These calculated values have been blurred a little, so none is exact.

At the approximate hybrid DFT (HSE06) level, the binding energy (positive if they attract) (between neutral defects) for B on Si's site next to Y on Hf's site in HfSiO4 (I41/amd) is about 1.38 eV.
For a pair made of Ge at the Si position and a native C interstitial in 4H-silicon carbide, the binding energy (positive if they attract) (between neutral defects) at the approximate hybrid DFT (HSE06) level of theory is about -0.3 eV.
In this work, the binding energy (positive if they attract) (between neutral defects) for a pair made of S at the As position and a missing In atom in CuAu-I ordered In0.5Ga0.5As (P-4m2, ordered alloy structure) (remark: v_In can rearrange into a lower defect) at the approximate hybrid DFT (HSE06) level is 1.7 eV.
For the binding energy (positive if they attract) (between neutral defects) for a pair made of Al at the Ga position and Mg at the Zn position in IGZO (InGaZnO4) (P2/m, ordered alloy structure), the approximate hybrid DFT (HSE06) value is about -0.03 eV.
Going by approximate hybrid DFT (HSE06), the binding energy (positive if they attract) (between neutral defects) for a pair made of a substitutional Al dopant and O in an interstitial position in diamond cubic silicon should be about 0.6 eV.
Method: approximate hybrid DFT (HSE06); property: binding energy (positive if they attract) (between neutral defects); structure: Ga on As's site next to interstitial H in zinc-blende GaAs (F-43m); value: about 2.0 eV.
